# Values estimated by a neural network for possibly hypothetical materials

With ML-r2SCAN with HSE06 band edges, we obtain for substitutional silicon on the gallium site in ordered Ga0.5Al0.5F3 (space group R-3, #148) (remark: further charges may be stable) a (+1/0) level relative to the valence band maximum of 7.49 eV.
Calculations on an Al3Mg12Zr(001) slab (space group P4/mmm, #123) with ML-RPBE yield a N adsorption energy (RPBE) of -0.92 eV.
With ML-r2SCAN meta-GGA, we obtain for Au dissolved in Pt at 750 K a ΔG_seg at grain boundaries of -0.15 eV.
Calculations on ErIrNi4Si4 (space group P2/m, #10) with ML-r2SCAN meta-GGA yield a formation energy of -0.75 eV/atom.